Predictions of a model fitted to DFT:

[ML-HSE06 hybrid DFT] Hg2Mn2SeF6 in No. 227: electronic contribution to the dielectric constant = 3.63
[ML-r2SCAN meta-GGA] SrLa4O8 in No. 2: electronic contribution to the dielectric constant from r2SCAN = 3.95
[ML-r2SCAN meta-GGA] K3Cu2MgF9 in No. 63: electronic contribution to the dielectric constant from r2SCAN = 2.49
[ML-r2SCAN0] DyAlO3 in Pnma: electronic contribution to the dielectric constant = 3.53
[ML-r2SCAN and r2SCAN+rVV10] LiPaSb2S6 in No. 36: electronic contribution to the dielectric constant = 8.00
[ML-r2SCAN meta-GGA] NaAgXeO2 in P1: electronic contribution to the dielectric constant = 4.48
[ML-HSE06 hybrid DFT] Er3ZnGaS7 in No. 173: electronic contribution to the dielectric constant = 6.19
[ML-r2SCAN meta-GGA] Na2CaV4O12 in No. 125: electronic contribution to the dielectric constant = 3.39
[ML-r2SCANh] Na3AlB4O9 in No. 11: electronic contribution to the dielectric constant = 2.36
[ML-r2SCAN meta-GGA] Lu2BeO4 in C2/m: electronic contribution to the dielectric constant = 3.72
[ML-HSE06 hybrid DFT] K5As3O14 in No. 4: electronic contribution to the dielectric constant = 2.26
[ML-r2SCAN and HSE06] Rb3Sr(PO4)2 in No. 12: electronic contribution to the dielectric constant = 2.66
[ML-r2SCAN+U and HSE06] cubic KTaO3: electronic contribution to the dielectric constant = 4.57
[ML-HSE06 hybrid DFT] TiTcAsH3O8 in No. 15: electronic contribution to the dielectric constant = 3.97
[ML-HSE06, on the structure from r2SCAN+rVV10] tetragonal perovskite CsSrCl3: ion-clamped dielectric constant from the HSE06 hybrid functional = 2.52
[ML-r2SCAN meta-GGA] Be3Al2P4 in No. 121: electronic contribution to the dielectric constant = 8.1
[ML-HSE06 hybrid DFT] RbBaTaS4 in No. 62: electronic contribution to the dielectric constant = 4.11
[ML-r2SCAN+U and HSE06] La2Mo2O7 in I41/a: electronic contribution to the dielectric constant = 5.96
[ML-r2SCAN meta-GGA] NbPtSb in No. 216: electronic contribution to the dielectric constant = 22.3
[ML-PBE0] Cs2RbNbO4 in No. 148: electronic contribution to the dielectric constant = 2.58
[ML-r2SCAN0] Sr2SiO4 in No. 62: electronic contribution to the dielectric constant = 2.67
[ML-HSE06 hybrid DFT] B2O3 in No. 63: electronic contribution to the dielectric constant = 2.49
[ML-HSE06 hybrid DFT] CsTiI3 in No. 125: electronic contribution to the dielectric constant = 3.87
[ML-r2SCAN meta-GGA] Cs2SnO2 in No. 19: electronic contribution to the dielectric constant = 3.68